Compound & Space group & Theory & Pugh ratio (K/G) \\
\hline
trigonal CoMoO6Zr & P-31c & ML-r2SCAN+U & 2.28 \\
orthorhombic Al6O35Sm6Sr9Tc4 & Immm & ML-r2SCAN meta-GGA & 1.69 \\
La2IrPdCu & P4/nmm & ML-r2SCAN meta-GGA & 3.09 \\
CrSnMg6 & P4/mmm & ML-r2SCAN meta-GGA & 1.64 \\
orthorhombic CoY2Zn3 & Pmm2 & ML-r2SCAN meta-GGA & 2.34 \\
monoclinic Ca2Fe2In2N & C2/m & ML-r2SCAN meta-GGA & 1.91 \\
rhombohedral NaP3Zn4 & R-3m & ML-r2SCAN meta-GGA & 1.59 \\
tetragonal Ge9S17SbV3 & I4/mmm & ML-r2SCAN+rVV10 & 1.52 \\
LaNiRh2Ga4 & R-3m & ML-r2SCAN meta-GGA & 2.58 \\
Mg7Pd5 & C2/m & ML-r2SCAN meta-GGA & 2.80 \\
tetragonal GaGe4Ru5 & P4/mmm & ML-r2SCAN meta-GGA & 3.42 \\
tetragonal AlFSnSr & P4/nmm & ML-r2SCAN meta-GGA & 2.03 \\
orthorhombic Ag2Mo3Ni3 & Imm2 & ML-r2SCAN meta-GGA & 2.86 \\
tetragonal FeRuSb2Sr & I-4m2 & ML-r2SCAN meta-GGA & 2.52 \\
orthorhombic Ag8Fe2Sr3Y & Amm2 & ML-r2SCAN+U & 2.69 \\
HfNi4Pt & Cmmm & ML-r2SCAN meta-GGA & 2.18 \\